| crystal | space group | method | interband part of Im ε(ω) at a photon energy of 2 eV |
|---|---|---|---|
| SrLa3Cu2Si4Ge4Pt6 | No. 129 | ML-DFT (r2SCAN) | 12.3 |
| YPtSc2Ge2 | No. 156 | ML-DFT (r2SCAN) | 18.8 |
| ZnPdMg6 | No. 38 | ML-DFT (r2SCAN) | 15.6 |
| Ru6NbHf5 | No. 71 | ML-DFT (r2SCAN) | 23.1 |
| Zn6Fe | No. 65 | ML-DFT (r2SCAN) | 28.8 |
| ZnCo2P | No. 63 | ML-DFT (r2SCAN) | 17.5 |
| NiNb12 | No. 21 | ML-DFT (r2SCAN) | 26.2 |
| Ni2Ag3Sr4 | No. 12 | ML-DFT (r2SCAN) | 11.8 |
| Sr2CoFeN | P4/mmm | ML-DFT (r2SCAN) | 12.1 |
| Pt7CuZr4Hf28 | No. 87 | ML-DFT (r2SCAN) | 23.3 |
| Zn4IrNiLa2 | No. 38 | ML-DFT (r2SCAN) | 20.3 |
| Pt4PdCa2B4 | No. 69 | ML-DFT (r2SCAN) | 17.4 |
| Ca2Au5Ga4 | Fmmm | ML-DFT (r2SCAN) | 14.7 |
| Au2MgY4 | No. 166 | ML-DFT (r2SCAN) | 10.5 |
| Ca2Pt3NbGe4 | P-4m2 | ML-DFT (r2SCAN) | 20.4 |
| Ca3Ag6Dy2 | No. 167 | ML-DFT (r2SCAN) | 10.1 |
| Al2Ni4TiMn | No. 191 | ML-DFT (r2SCAN) | 21.0 |
| SnMg4Ca2Ge3 | No. 115 | ML-DFT (r2SCAN) | 12.4 |
| In4Al3La2 | No. 12 | ML-DFT (r2SCAN) | 27.2 |
| Zn3AuBa4 | No. 25 | ML-DFT (r2SCAN) | 8.9 |
| Sn9Al5Ge6 | No. 65 | ML-DFT (r2SCAN) | 25.8 |
| Zr2RuRh3Si4 | P-4m2 | ML-DFT (r2SCAN) | 19.1 |
| Mg4GaB4 | I4/mmm | ML-DFT (r2SCAN) | 13.0 |
| Rh5Si2Ge | No. 55 | ML-DFT (r2SCAN) | 23.9 |